Machine-learning estimates, not calculations

ML-HSE06 gives the tin–boron complex (Sn_{Mo}–B_{Mo}) in 2H-molybdenum disulfide [P6_3/mmc] a binding energy (isolated defects minus complex) for Fermi energy at the conduction band edge of -1.2 eV.